Q: What does ML-r2SCAN+rVV10 give for monoclinic Cs2La2Se6Th in C2/m (at 300 K)?
A: The tunnelling contribution as a percentage of thermal conductivity is 6.9.

Task: estimate the ML-r2SCAN+rVV10 result for tetragonal AlCuPo2(100) in P42/m.
Answer: occupied surface-state energy relative to the VBM 0.144 eV